{"formula": "Ta3HfSn2C2", "sg": "P3m1", "xc": "ML-DFT (r2SCAN)", "elastic constant (C33) [GPa]": 273}
{"formula": "Sc₈Ge₃AsTe₄", "sg": "R3̄m", "xc": "ML-r²SCAN+rVV10", "colour CIELAB (L*)": 69.9}
{"formula": "La₃Al₅HfO₁₄", "sg": "P321", "xc": "ML-r²SCAN shifted to the HSE06 gap", "refractive index at 589 nm (along c)": 1.85}
{"formula": "HfOS", "sg": "P213", "case": "interstitial H, in the growth that favours it most", "xc": "ML-r²SCAN with HSE06 band edges", "remark": "further charges may be stable", "formation energy with Fermi level at valence band top (charge -1) [eV]": 5.25}
{"formula": "molybdenum (110) on gallium nitride (112̄0)", "xc": "ML-r²SCAN+rVV10", "spacing [Å]": 1.86}
{"formula": "silver tetrafluoroaurate (112) (I4/mcm) grown on bismuth oxyfluoride (001) (P4/nmm)", "xc": "ML-r²SCAN+rVV10 with HSE06 band edges", "conduction offset (film less substrate) [eV]": -1.91}
{"formula": "Ti₂VPd", "sg": "P4/mmm", "xc": "ML-DFT (r2SCAN)", "spin polarisation at Fermi level [%]": -15}
{"formula": "Sr2Mn2SSe2F2", "sg": "P-3m1", "case": "at 300 K", "xc": "ML-DFT (r2SCAN)", "frequency below which heat is carried (90%) [cm-1]": 152}
{"formula": "CsAsSe₂", "sg": "Pbca", "case": "I incorporated on the Se sublattice", "xc": "ML-hybrid DFT (HSE06)", "remark": "further charges may be stable", "transition level below conduction band (+1/0) [eV]": 1.06}
{"formula": "La₂Ga₃Ni₂SbO₁₂", "sg": "C2/c", "xc": "ML-r²SCAN+U", "distance to the next valence band of its spin [eV]": 0.070}
{"formula": "Hg2CuAlO5", "sg": "Ima2", "xc": "ML-DFT (r2SCAN)", "elastic constant (C33) [GPa]": 177}
{"formula": "LiGaF4", "sg": "P3121", "xc": "ML-DFT (r2SCAN)", "largest harvesting figure [GPa]": 1.55}
{"formula": "Pd3In", "sg": "Pm-3m", "xc": "ML-DFT (r2SCAN)", "elastic constant (C44) [GPa]": 70.9}
{"formula": "Y₂Ti₂Bi₂N", "sg": "I4/mmm", "xc": "ML-DFT (r2SCAN)", "density [g/cm³]": 7.68}
{"formula": "Co(0001) on SiO2(001) (α-cristobalite structure)", "xc": "ML-r²SCAN+rVV10", "remark": "this method failed a lab check", "contact angle [degrees]": 102}
{"formula": "Pd₇AgP₂Te₂", "sg": "I4/mmm", "xc": "ML-DFT (r2SCAN)", "lowest plasmon [eV]": 15.0}